Estimated by a model fitted to DFT

ML-predicted DFT-HSE06 run on cubic Sc2O3 (Ia-3), Hf-vacancy pair (Hf_Sc–V_O) (remark: shallow levels aren't counted) finished: (-1/-2) double acceptor level above the valence band = 5.61 eV
estimated DFT-HSE06 run on wurtzite GaN (P6_3mc), Mg-Ni pair (Mg_Ga–Ni_i) (remark: shallow levels aren't counted) finished: (0/-1) acceptor level above the valence band = 2.46 eV
ML-estimated DFT-HSE06 run on monoclinic InGaZnO4 (P2/m), Ga-O pair (Ga_Zn–O_Ga), ordered mixed crystal (remark: shallow levels aren't counted) finished: (+3/+2) triple donor level above the valence band = 0.07 eV
estimated DFT-HSE06 run on theta-Al2O3, Cu-Co pair (Cu_Al–Co_i) (remark: shallow levels aren't counted) finished: (+2/+1) double donor level above the valence band = 0.35 eV
ML-predicted DFT-HSE06 run on 4H-SiC (P6_3mc), B-S pair (B_Si–S_Si) (remark: shallow levels aren't counted) finished: (+1/0) donor level above the valence band = 2.34 eV
surrogate DFT-HSE06 run on α-quartz SiO2 (P3221), B on Si's site next to interstitial Cu (remark: shallow levels aren't counted) finished: (0/-2) transition level above the valence band = 6.86 eV
surrogate DFT-HSE06 run on monoclinic ordered Hf0.5Zr0.5O2 (Pc), Al-Sr pair (Al_Hf–Sr_Hf), ordered mixed crystal (remark: shallow levels aren't counted) finished: (0/-1) acceptor level above the valence band = 1.03 eV
estimated DFT-HSE06 run on 2H-AlN, Ca-Be pair (Ca_Al–Be_i) (remark: shallow levels aren't counted) finished: (+1/-1) transition level above the valence band = 4.56 eV